Approximate values from a learned model for possibly hypothetical materials:

Within ML-HSE06 + SOC, the Al0.5Ga0.5As0.75P0.25/In0.1875Ga0.8125As0.625Sb0.375 interface grown on InP0.875Sb0.125(001) (remark: this method failed a lab check) is found to have a valence-band edge of the first layer above that of the second layer of -0.43 eV.

bilayer TaFeTe4 was studied in ML-r2SCAN+rVV10 (remark: this method failed a lab check), where its work of adhesion (W_ad) equals 0.360 J/m^2.

A titanium-on-niobium substitution (TiNb) in Nb4SnSr6O18 (space group R-3m) was studied in ML-r2SCAN with HSE06 band edges (remark: further charges may be stable), where its (0/-) defect level above the top of the valence band equals 0.93 eV.

Within ML-r2SCAN, a-Ni32W68 (remark: a learned potential made the glass) is found to have a mass density (ρ) of 16.44 g cm⁻³.